Estimated by a model fitted to DFT

Q: What does ML-estimated r2SCAN+rVV10 give for La(001) bonded to Ga$_{2}$O$_{3}$(0001) (corundum type) (remark: this method failed a lab check: a work of adhesion's change between two substrates)?
A: The W$_{sep}$ is 2.7 J/m^2.